Please note that all values here are machine-learned estimates of the indicated method's results, not actual calculations or measurements. Some random noise has been added.

For an interface between GdSi₂ and Ge (111) containing substitutional S (remark: an idealized interface), the interface segregation energy (lowest-energy interface site minus semiconductor bulk site) at the ML-estimated r²SCAN level of theory is -2.47 eV.
In ML-estimated r²SCAN, the bulk-to-interface segregation energy associated with the Nb₃Ge (A15)/Ge (110) heterointerface hosting the Si_Ge substitutional defect (remark: an idealized interface) is 0.0 eV.
In the case of B-ended ZrB₂ (0001) (aluminium diboride structure) coated with Sc (0001), with H impurities at 8.2e14 cm⁻² at the boundary (remark: this method has passed no lab check, and failed one on pairs that react), the relaxed interfacial work of separation from ML-estimated r²SCAN+rVV10 is 7.1 J/m2.
In this work, the binding energy of the complex (isolated defects minus complex) for neutral defects for the (Hf_{i}–Al_{B}) defect complex in zinc-blende BAs at the ML-estimated HSE06 level is 0.17 eV.
For reference, the ML-estimated HSE06 binding energy of the complex for neutral defects (positive = bound) for substitutional arsenic adjacent to molybdenum in an interstitial position in silicon-I is 0.67 eV.
With ML-estimated r²SCAN, the minimum segregation energy (interface minus semiconductor interior, at the most favourable site) for the Ni interstitial at the interface between Pt₂Sn₃ and Si (110) (remark: an idealized interface) is -1.4 eV.
If you need the relaxed separation work (lower of the values for leaving the impurity on the film or on the substrate) for Sr-ended SrHfO₃ (101) (orthorhombic perovskite structure) covered first with Cl at a dose of 6.8e14 cm^-2 and then with RuAl (110) (remark: not checked against measurements), ML-estimated r²SCAN gives 0.5 J/m2.
The pairing energy for neutral pair from neutral constituents (energy released on pairing) obtained with ML-estimated HSE06 for a defect pair of a missing carbon atom and niobium replacing silicon (V_C–Nb_Si) in 4H-CSi (P63mc) is 2.13 eV.
Note that the ML-estimated r²SCAN interface segregation energy for Zn on a host lattice site at the interface between YH₂ and Si (001) (remark: an idealized interface) is about -1.1 eV.
The ML-estimated r²SCAN dopant segregation energy for an interstitial Co atom located at the Ge (110)/Zr₃Si₂ boundary (remark: an idealized interface) is about -2.1 eV.
The predicted relaxed separation work (lower of the values for leaving the impurity on the film or on the substrate) for the Sn (100)/NbC (001) (rock salt structure) interface with a sheet density of 8.2e14 O atoms per cm² (remark: this method has passed no lab check, and failed one on pairs that react), using ML-estimated r²SCAN+rVV10, is 1.1 J/m2.
ML-estimated r²SCAN+rVV10 predicts the relaxed separation energy per unit area for B-ended HfB₂ (0001) (aluminium diboride structure) covered first with N at 2/3 monolayer coverage and then with Sn (100) (remark: this method has passed no lab check, and failed one on pairs that react) to be 1.9 J/m2.
The E_b (isolated defects minus complex) for neutral defects that ML-estimated HSE06 assigns to interstitial Fe next to interstitial N in zinc-blende SiGe (F-43m, an ordered alloy) is about 1.3 eV.
